Estimates, from a fitted model

ML-estimated static dielectric constant
Ba2Sr2As2O, 28.1
Sr₅Dy₈Ca₄O₂₁, 19.0
Pb₂Sn₀.₉₅Ti₀.₀₅SbO₆.₅, 95
BaPb(GeO3)3, 9.9
Eu₄Pt₃O₁₂, 15.3
H4PdI2O8, 6.6
ReBrO₅, 8.3
ZnGeMoO₆, 13.3
YMgGaO4, 11.0
Pb₀.₀₈Cd₀.₉₂I₂, 10.4
Gd2SeS2, 16.0
MnP₂F₁₂, 3.74
Dy₂NiSnO₆, 15.7
BaS₀.₈₈W₀.₁₂O₄, 10.5
Sr5Ta2.38Nb1.62S15, 37.9
AlTaS4, 16.7
Rb₄Ge₂IBr₇, 12.1
Bi₄O₃F₆, 36.7
Li₂Sn₀.₈Te₃Ge₀.₂, 11.0
Al₄Ge₃, 32.5
Sr₀.₀₅Ba₀.₉₅F₂, 7.4
Sr₂CeNbO₆, 30.4
Rb₆Mo₁₀O₃₃, 9.4
ZrRuO₄, 22.9